Surrogate-model predictions

With ML-predicted HSE06, we obtain for P occupying one Si site immediately neighbouring C at an interstitial site in diamond cubic Si (Fd-3m) (remark: shallow levels aren't counted) a transition level above valence band (0/-1) of 0.89 eV.

Calculations on a Te atom occupying an O site paired with a Na interstitial in monoclinic HfO2 (P21/c) with surrogate HSE06 (remark: shallow levels aren't counted) yield a +5/+3 ionization level above the VBM of 1.11 eV.

With ML-HSE06, we obtain for Mn in place of one Hf atom beside Mg in place of one Hf atom in Hf0.5Zr0.5O2 in hafnia's polar orthorhombic form, with Hf and Zr in alternate (001) planes (remark: shallow levels aren't counted) a ε(-1/-2) referenced to the valence band edge of 1.52 eV.

Calculations on a C_Al substitution next to a Sr_Al substitution in alpha-Al2O3 (R-3c) with surrogate HSE06 (remark: shallow levels aren't counted) yield a position of the +3/+2 level above the VBM of 0.09 eV.

Calculations on Ta on Zr's site next to interstitial Zr in monoclinic ZrO2 with ML-predicted HSE06 (remark: shallow levels aren't counted) yield a ε(+2/+1) − E_V of 4.11 eV.

Calculations on a complex of a V_Mo vacancy and a N_i interstitial in 2H-MoS2 (P63/mmc) with ML-estimated HSE06 (remark: shallow levels aren't counted) yield a thermodynamic 0/-1 level above the valence band of 0.4 eV.

Calculations on Ge substituting for Al adjacent to P at a site normally held by N in wurtzite AlN with ML-estimated HSE06 (remark: shallow levels aren't counted) yield a ε(+2/+1) above the valence band maximum of 0.19 eV.

With ML-estimated HSE06, we obtain for rhenium in place of one gallium atom paired with a Ga_i interstitial in beta-Ga2O3 (C2/m) (remark: shallow levels aren't counted) a transition level above valence band (+1/-1) of 4.06 eV.

With ML-HSE06, we obtain for Be replacing a Si atom paired with an In atom occupying a Si site in 3C-SiC (remark: shallow levels aren't counted) a E(-2/-3) − E_VBM of 1.91 eV.

Calculations on In on Si's site next to Si on Ge's site in SiGe, ordered as zinc blende (the real alloy is random) with ML-estimated HSE06 (remark: shallow levels aren't counted) yield a ε(0/-1) referenced to the valence band edge of 0.04 eV.

With ML-HSE06, we obtain for a complex of interstitial Cr and a single K atom replacing Ti at nearest-neighbour separation in anatase TiO2 (I41/amd) (remark: shallow levels aren't counted) a transition level for -1/-2 relative to the VBM of 3.07 eV.

Calculations on Si at a site normally held by In paired with Be at a site normally held by In at nearest-neighbour distance in bixbyite In2O3 (Ia-3) with ML-predicted HSE06 (remark: shallow levels aren't counted) yield a transition level above valence band (+1/0) of 1.22 eV.

Calculations on the P_N-Cl_i complex in wurtzite GaN with estimated HSE06 (remark: shallow levels aren't counted) yield a transition level for +1/0 relative to the VBM of 2.49 eV.